Calculated results with some random noise added

Formula	Case	Theory	(+2/0) level measured from the valence band maximum [eV]
4H-SiC	substitutional O on the C site in the first coordination shell of O substituting for C	approximate HSE06	1.74